Machine-learning estimates for materials that may not exist (not first-principles results).

Formula, Symmetry, Functional, Permittivity at 633 nm (ε2)
Ta5Mn3, P4/mmm, ML-r2SCAN, 33.9